Approximate values from a learned model:

potassium bromide (110) with a Cu3Au(111) overlayer; ML-r²SCAN+rVV10 with HSE06 band edges; electron barrier: 2.47 eV
Ca3NiAl2 in Pnma; ML-r²SCAN; estimated band gap: 0.00 eV
Ba6NbO8 in Fm-3m; ML-r²SCAN; shear modulus: 39.2 GPa
Ba2Al2Te5 in R-3m, Te–Ba antisite pair, charge: 0; ML-r²SCAN; energy to exchange two nearby atoms: 2.96 eV
Ca2Rh3Ga9 in C2/c, (111)-oriented surface; ML-r²SCAN; work function: 3.56 eV
strontium titanate/Sr0.5Ca0.5TiO3 heterojunction grown on CaTiO3(001); an ML model of a dielectric-dependent hybrid+SOC (remark: this method failed a lab check); electron barrier from the first layer into the second: 0.08 eV
PtGe7Ca16 in I-4; ML-HSE06; estimated band gap: 0.35 eV
Mn12AlCr3 in P63/mmc, neutral Mn vacancy, Mn-rich; ML-r²SCAN; formation energy: 1.22 eV